Throughout this document, values are a machine-learned model's estimates of what the named functional would produce, not calculations or measurements. Some random noise has been added.

Method: ML-predicted DFT-HSE06; property: capture energy (drop in energy on adding one neutral interstitial to the neutral cluster); structure: a single Ti interstitial trapped by a vacant site bordered by three Zn in substitutional positions in diamond-cubic Ge (Fd-3m); value: 2.22 eV.
The ML-predicted DFT-HSE06 functional places the attachment energy (one extra neutral interstitial joining a neutral cluster, positive if bound) for a single Na interstitial attached to a dopant-vacancy complex of composition P2V in diamond cubic Si (Fd-3m) at 2.5 eV.
For reference, the ML-predicted DFT-HSE06 binding energy (positive if they attract) (between neutral defects) for the O_S–O_S pair in zinc-blende ZnS is 0.3 eV.
Modelling C at an interstitial site at the plane of contact between hafnium and SiGe (100) (remark: an idealized interface) with ML-predicted DFT-r2SCAN, one finds that the bulk-to-interface segregation energy is about -2.9 eV.
In ML-predicted DFT-HSE06, the binding energy (positive if they attract) (between neutral defects) associated with a vacancy of Hf next to interstitial Mn in HfO2 (Pca21) is 9.45 eV.
For reference, the ML-predicted DFT-HSE06 binding energy (positive if they attract) (between neutral defects) for interstitial F next to interstitial B (F_i–B_i) in rutile GeO2 is 3.98 eV.
The association energy (energy released on pairing) for neutral pair from neutral constituents for a Mo–Sb defect pair (Mo_i–Sb_O) in rutile SnO2, according to ML-predicted DFT-HSE06, is about 0.3 eV.
Our ML-predicted DFT-HSE06 estimate of the binding energy of the complex (neutral pair from neutral constituents, positive means attraction) for a H–Mn defect pair (H_O–Mn_i) in rhombohedral LaAlO3 is about 3.8 eV.
In ML-predicted DFT-HSE06, the complex binding energy (energy released on pairing) for neutral defects associated with a pair made of a Hf interstitial and As incorporated on the Te sublattice in cadmium telluride is about 2.9 eV.
Based on ML-predicted r²SCAN+rVV10, the film-substrate work of separation (including relaxation, with the impurity remaining on the surface where it is more stable) for potassium chloride (001) (rock salt structure) coated with gold (111), with B impurities at 9.4e14 cm⁻² at the boundary (remark: this method failed a lab check: a work of adhesion's change between two substrates) is estimated at 0.3 J/m^2.
The ML-predicted DFT-r2SCAN number for the relaxed separation work (lower of the values for leaving the impurity on the film or on the substrate) of the barium (110)/lanthanum hexaboride (111) (calcium hexaboride structure) stack with 8.7 H atoms per square nanometre between the layers (remark: not checked against measurements) is 0.9 J/m^2.
When the S_i defect in the interfacial region of a-HfO2/Si3Ge (001) (remark: an idealized interface; a learned potential made the glass) is treated with ML-predicted DFT-r2SCAN, the dopant segregation energy (best interface site relative to the semiconductor interior, negative if the interface is preferred) is -1.7 eV.
We consider titanium aluminide (101) on lanthanum oxyorthosilicate (-101) (X1 oxyorthosilicate structure) with an amount of P equivalent to 0.75 ML trapped beneath the film (remark: not checked against measurements), for which the ML-predicted DFT-r2SCAN impurity-modified work of separation is 0.7 J/m^2.
Using ML-predicted DFT-r2SCAN, we find that the film-substrate work of separation (including relaxation, with the impurity remaining on the surface where it is more stable) for the rhenium (0001)-on-Pb-terminated lead titanate (100) (tetragonal perovskite structure) interface carrying Mn at a coverage of 1/4 ML (remark: not checked against measurements) is 1.6 J/m^2.
According to ML-predicted DFT-r2SCAN, the relaxed film-substrate work of separation for titanium nitride (001)/dimolybdenum carbide (111) (ζ-Fe2N structure) with 4.8 atoms of H per square nanometre between film and substrate (remark: not checked against measurements) equals 1.54 J/m^2.
